Approximate values: calculated results with some random noise added.

If you need the E_seg relative to the bulk for Ga for Ge in plane 5 (site 5, with 3 Ge and 1 Si as neighbours) at a contact of amorphous Ti0.50(Si,Ge)0.50 on Si0.5Ge0.5, wide sample 3, approximate HSE06+SOC gives about -0.19 eV.
With the approximate r2SCAN (VASP, relaxed, k points: 4) functional, the E_seg relative to the bulk for As for Si in plane 4 (site 2, with 2 Ge and 2 Si as neighbours) at a contact of amorphous Ti0.62(Si,Ge)0.38 on Si0.5Ge0.5, sample 1 works out to -0.57 eV.
For substitutional Sb on Si site 1 (2 Ge and 2 Si neighbors) in layer 3 of the a-Ti0.50(Si,Ge)0.50/Si0.5Ge0.5 interface (sample 16), the approximate r2SCAN (VASP, relaxed) E_seg relative to the bulk is about -1.1 eV.
Using approximate r2SCAN (VASP, relaxed), we find that the E_seg relative to the bulk for phosphorus replacing germanium at site 3 (surrounded by 2 Ti and 3 Ge) in atomic plane 1 of sample 1 of an amorphous Ti0.50Ge0.50 contact on germanium is about -0.71 eV.
Question: For substitutional As on Si site 1 (2 Ge and 2 Si neighbors) in layer 1 of the a-Ti0.33(Si,Ge)0.67/Si0.5Ge0.5 interface (sample 2), what is the E_seg relative to the bulk in approximate HSE06 (VASP, unrelaxed)? Answer: about -0.9 eV.
The E_seg relative to the bulk for sample 6 of the Si0.5Ge0.5/amorphous Ti0.50(Si,Ge)0.50 junction with B in place of Si at site 3 of plane 1 (adjacent to 4 Ti and 2 Si), according to approximate r2SCAN (VASP, relaxed), is about 0.18 eV.
For S_Ge at the a-Ti0.50(Si,Ge)0.50/Si0.5Ge0.5 interface (layer 1, site 3, neighbors: 3 Ti + 2 Ge + 1 Si, sample 2), approximate HSE06+SOC gives the E_seg relative to the bulk as -2.32 eV.
Approximate HSE06 (Ansatz, unrelaxed) predicts the E_seg relative to the bulk for P_Si at the a-Ti0.50Si0.50/Si contact (plane 3, site 4, 4 Si neighbours, wide sample 5) to be about -0.48 eV.
[approximate HSE06+SOC] The E_seg relative to the bulk for substitutional B on Si site 2 (2 Ti, 1 Ge and 2 Si neighbors) in the amorphous Ti0.33(Si,Ge)0.67 contact layer on Si0.5Ge0.5 (sample 2) is about -0.3 eV.
At the approximate HSE06+SOC level, the E_seg relative to the bulk for the P-doped a-Ti0.50Si0.50/Si contact (sample 17, dopant on Si site 7 in the film, coordination 7 Ti + 2 Si) is -0.86 eV.
In this work, the E_seg relative to the bulk for B for Si in plane 1 (site 2, with 1 Ti and 4 Si as neighbours) at a contact of amorphous Ti0.33Si0.67 on Si, sample 3 at the approximate r2SCAN (VASP, relaxed) level is -0.4 eV.
If approximate r2SCAN (VASP, unrelaxed) is used for S_Si at the a-Ti0.50Si0.50/Si contact (plane 4, site 8, 4 Si neighbours, wide sample 7), the resulting E_seg relative to the bulk is about -0.42 eV.
At the approximate HSE06 (VASP, unrelaxed) level, the E_seg relative to the bulk for antimony replacing silicon at site 3 (surrounded by 4 Co and 2 Si) in atomic plane 1 of sample 2 of an amorphous Co0.50Si0.50 contact on silicon is about -1.16 eV.
In approximate r2SCAN (VASP, relaxed), the E_seg relative to the bulk associated with the B-doped a-Ti0.50Si0.50/Si contact (sample 26, dopant on Si site 1 in plane 5, with 4 Si neighbors) is about -0.8 eV.
Density functional theory with approximate r2SCAN (VASP, relaxed, k points: 4) puts the E_seg relative to the bulk for P for Si in plane 3 (site 1, with 4 Si as neighbours) at a contact of amorphous Co0.50Si0.50 on Si, sample 3 at about -0.83 eV.
System: the Sb-doped a-Mo0.33Si0.67/Si contact (sample 2, dopant on Si site 1 in plane 4, with 4 Si neighbors); functional: approximate HSE06+SOC; E_seg relative to the bulk: -0.4 eV.
Question: For a-Ti0.50(Si,Ge)0.50/Si0.5Ge0.5 (contact sample 1, dopant: B on Ge, plane 3, site 3, NN: 2 Ge, 2 Si), what is the E_seg relative to the bulk in approximate HSE06 (VASP, unrelaxed)? Answer: -0.80 eV.
We report the approximate r2SCAN (VASP, relaxed, k points: 4) E_seg relative to the bulk for B substituting for Ge in the film of an amorphous Ti0.50(Si,Ge)0.50 contact on Si0.5Ge0.5 (site 1, 5 Ti and 1 Ge neighbors, sample 13) as -0.22 eV.
